Estimated by a model fitted to DFT

ML-predicted r²SCAN+rVV10 gives TiAl (101)/CuAl2-type Ta2Si (112) (remark: this method has passed no lab check, and failed one on pairs that react) a work of separation of 3.69 J m-2. ML-predicted r²SCAN+rVV10 gives Cs (110)/NiAs (10-10) a work of separation of 1.14 J m-2. ML-predicted r²SCAN+rVV10 predicts that Ti (10-11)/Nb5Te4 (110) has a work of separation of 2.34 J m-2. ML-predicted r²SCAN+rVV10 gives I41/amd WB(001) on I4/mcm CoSn2(101) a work of separation of 2.38 J m-2.